K2Sn(MoO4)2 (#166) was studied in ML-DFT-r2SCAN, where its compression modulus equals 40.8 GPa.
AlTl2GaAs2N2 (#2) was studied in ML-r2SCAN+rVV10, where its compression modulus equals 68 GPa.